Surrogate-model predictions

* tetragonal SrTiO3 (I4/mcm, #140), selenium interstitial migration, q=+6: estimated r²SCAN migration barrier 2.6 eV
* alpha-Al2O3, complex of copper incorporated on the aluminum sublattice and the potassium interstitial: surrogate HSE (remark: shallow levels aren't counted) transition level above valence band (+2/+1) 0.21 eV
* wurtzite GaN (P63mc), Ag on Ga's site next to a vacancy of N: ML-HSE binding energy (positive if they attract) (between neutral defects) 4.43 eV
* ordered Hf0.5Zr0.5O2 (Pc, #7), complex of bromine incorporated on the oxygen sublattice and an oxygen antisite on the zirconium site, compositionally ordered alloy: ML-HSE binding energy (positive if they attract) (Br_O(-1) + O_Zr(-4) → Br_O–O_Zr(-5)) 2.53 eV
* beta-Ga2O3 (C2/m, #12), complex of lutetium incorporated on the gallium sublattice and titanium incorporated on the gallium sublattice: surrogate HSE (remark: shallow levels aren't counted) transition level above valence band (+1/0) 3.59 eV
* BN (F-43m, #216), complex of lithium incorporated on the boron sublattice and the sodium interstitial: ML-HSE (remark: shallow levels aren't counted) transition level below conduction band (0/-1) 4.73 eV
* alpha-quartz SiO2 (P3221, #154), complex of cadmium incorporated on the silicon sublattice and the vanadium interstitial: ML-estimated HSE (remark: shallow levels aren't counted) transition level above valence band (+1/0) 2.93 eV
* InGaZnO4 (P2/m, #10), complex of boron incorporated on the indium sublattice and an indium monovacancy, compositionally ordered alloy: ML-predicted HSE (remark: shallow levels aren't counted) transition level below conduction band (0/-2) 1.59 eV
* zincblende GaSb (F-43m, #216), complex of the gallium self-interstitial and the lithium interstitial: surrogate HSE (remark: shallow levels aren't counted) transition level above valence band (+2/0) 0.62 eV
* monoclinic ZrO2 (P21/c, #14), migration of the As_Zr–V_Zr pair, q=-3: surrogate r²SCAN migration barrier 3.41 eV
* wurtzite AlN (P63mc, #186), lutetium interstitial migration, q=+3: ML-estimated HSE migration barrier 1.57 eV
* ZB InP, complex of arsenic incorporated on the indium sublattice and the chromium interstitial: ML-predicted HSE binding energy (positive if they attract) (As_In(0) + Cr_i(+1) → As_In–Cr_i(+1)) 0.78 eV
* polar orthorhombic HfO2 (Pca21, #29), migration of the Si_O–V_O pair, q=0: ML-predicted r²SCAN migration barrier 2.2 eV
* tetragonal SnO, complex of carbon incorporated on the oxygen sublattice and a tin monovacancy: estimated HSE binding energy (positive if they attract) (C_O(+4) + v_Sn(-2) + h⁺ → C_O–v_Sn(+3)) 4.01 eV
* 4H-SiC (P63mc), Pt on C's site next to Sc on C's site: ML-HSE (remark: shallow levels aren't counted) transition level above valence band (+1/0) 1.5 eV
* diamond cubic Si (Fd-3m, #227), complex of a substitutional palladium atom and the oxygen interstitial: ML-estimated HSE binding energy (positive if they attract) (between neutral defects) 0.57 eV